A fitted model's guesses for real and hypothetical materials (not simulated directly)

Calculations on Ta3Pt deposited on amorphous ZrO2 with ML-DFT (r2SCAN) (remark: a learned potential made the glass) yield an unrelaxed W_ad of 3.6 J m-2.
With ML-DFT (r2SCAN), we obtain for Hf3Pt deposited on amorphous HfSiO4 (remark: a learned potential made the glass) an unrelaxed W_ad of 2.9 J m-2.
Calculations on largely disordered AlCr deposited on amorphous Al2O3, with 2 O/nm² at the interface with ML-DFT (r2SCAN) (remark: a learned potential made the glass) yield an unrelaxed W_ad of 2.2 J m-2.
Calculations on crystalline Nb3Ti deposited on amorphous Al2O3, with 2 O/nm² at the interface with ML-DFT (r2SCAN) (remark: a learned potential made the glass) yield an unrelaxed W_ad of 2.7 J m-2.
With ML-DFT (r2SCAN), we obtain for V3Ti deposited on amorphous ZrO2 (remark: a learned potential made the glass) an unrelaxed W_ad of 4.2 J m-2.
With ML-DFT (r2SCAN), we obtain for crystalline ZrAlN2 deposited on amorphous HfO2, with 2 O/nm² at the interface (remark: a learned potential made the glass) an unrelaxed W_ad of 3.9 J m-2.
Calculations on crystalline V3NbC4 deposited on amorphous ZrO2 with ML-DFT (r2SCAN) (remark: a learned potential made the glass) yield an unrelaxed W_ad of 1.4 J m-2.
With ML-DFT (r2SCAN), we obtain for Be3Ta deposited on amorphous Al2O3 (remark: a learned potential made the glass) an unrelaxed W_ad of 2.8 J m-2.